Surrogate-model predictions

surrogate r2SCAN+rVV10 gives the P6/mmm YGa2 (10-11)/I4/mcm TlInSe2 (110) interface (remark: this method failed a lab check: work of separation) a work of separation of 1.25 J/m². surrogate r2SCAN+rVV10 gives C2/m TaAs2(20-1) on Pm-3m TiIr3(100) a work of separation of 3.7 J/m².